{"formula": "ThNF", "sg": "R-3m", "xc": "ML-DFT-HSE06", "estimated VBM–CBM gap [eV]": 3.41}
{"formula": "monoclinic Bi2Na3S6Y", "sg": "C2/m, No. 12", "xc": "ML-DFT-HSE06", "estimated VBM–CBM gap [eV]": 2.80}
{"formula": "ScZr4N3", "sg": "P63/mmc", "xc": "ML-DFT-HSE06", "estimated VBM–CBM gap [eV]": 0.00}
{"formula": "Sn2SeS", "sg": "P21/m", "xc": "ML-DFT-HSE06", "estimated VBM–CBM gap [eV]": 1.07}